ML estimates for possibly hypothetical materials (not calculations).

Calculations on β-NaFeO2-type LiGaS₂ (at 300 K) with ML-r²SCAN+rVV10 yield an isotopically pure lattice thermal conductivity of 12.3 W/(m K).

Calculations on rhombohedral BaRaRe₂WO₁₂ [R-3] with ML-r2SCAN meta-GGA yield a mean lattice thermal conductivity with one isotope of each element at 300 K by the Boltzmann equation in r2SCAN of 0.89 W/(m K).